Calculated results with some random noise added

approximate HSE06 run on monoclinic HfO2, N_O substitutional defect directly beside Sn substituting for Hf (remark: the host may rearrange around N_O–Sn_Hf(+5); N_O(+5) may not be converged) finished: pair binding energy at total charge +5 = 0.47 eV